These calculated values have been blurred a little, so none is exact

Crystal; System; Theory; Remark; CBM-referenced depth of ε(-2/-3) [eV]
monoclinic HfO2; V_O defect as a nearest neighbour of the Ca-on-Hf substitution; approximate HSE06; at or just beyond a band edge in HSE06; -0.35